Machine-learning estimates, not calculations

Formula & Theory & Remark & Work of separation [J/m2] \\
\hline
trigonal TiTe2(0001)/cubic Rb2S(111) stack & surrogate r2SCAN+rVV10 & this method failed a lab check: work of separation & 0.26 \\
orthorhombic PtSi(101)/β′-TaRu(101) stack & surrogate r2SCAN+rVV10 & - & 3.73 \\
Fm-3m KI(110) on Pnma LaYO3(001) & surrogate r2SCAN+rVV10 & - & 0.46 \\
cubic Ge(110)/α-CdP2(100) stack & surrogate r2SCAN+rVV10 & - & 1.15 \\
fcc Au(111)/tetragonal ZnP2(001) stack & surrogate r2SCAN+rVV10 & this method failed a lab check: work of separation & 1.25 \\
P-3m1 MgCl2(0001) on P42/ncm AuI(001) & surrogate r2SCAN+rVV10 & - & 0.17 \\
P-6m2 MoC(11-20) on Fm-3m ZrC(100) & surrogate r2SCAN+rVV10 & - & 2.55 \\
Cd(0001) bonded to BaF2(111) & surrogate r2SCAN+rVV10 & this method failed a lab check: a work of adhesion's change between two substrates & 0.39 \\
Pm-3m TbMg(110) on P213 CoSi(110) & surrogate r2SCAN+rVV10 & - & 2.88 \\
orthorhombic NiSi(011)/bcc Mo(110) stack & surrogate r2SCAN+rVV10 & - & 3.98 \\
spinel MgIn2S4(100)/tetragonal BaMoO4(112) stack & surrogate r2SCAN+rVV10 & - & 0.62 \\
tetragonal Sn(101)/orthorhombic CrB(010) stack & surrogate r2SCAN+rVV10 & - & 3.1 \\